# Estimates from a network trained on simulations for possibly hypothetical materials (not calculations)

Formula & Theory & Remark & Ideal work of separation [J/m2] \\
\hline
BL TaTe2 & ML-r2SCAN+rVV10 & this method failed a lab check & 0.413 \\
BL NbPd2Se2 & ML-r2SCAN+rVV10 & this method failed a lab check & 0.404 \\
BL ZrNbS4 & ML-r2SCAN+rVV10 & this method failed a lab check & 0.328 \\
BL Zn3In2Se6 & ML-r2SCAN+rVV10 & this method failed a lab check & 0.352 \\
bilayer TaCoTe2 & ML-r2SCAN+rVV10 & this method failed a lab check & 0.372 \\
bilayer CrPS4 & ML-r2SCAN+rVV10 & this method failed a lab check & 0.254 \\
BL GaTiTe & ML-r2SCAN+rVV10 & this method failed a lab check & 0.398 \\
BL Nb2TeS2 & ML-r2SCAN+rVV10 & this method failed a lab check & 0.373 \\
bilayer FeAsSe3 & ML-r2SCAN+rVV10 & this method failed a lab check & 0.306 \\
bilayer Cr3S4 & ML-r2SCAN+rVV10 & this method failed a lab check & 0.366 \\
BL PdO2 & ML-r2SCAN+rVV10 & this method failed a lab check & 0.384 \\
2L-CdCl2 (SG 166) & ML-r2SCAN+rVV10 & this method failed a lab check & 0.181 \\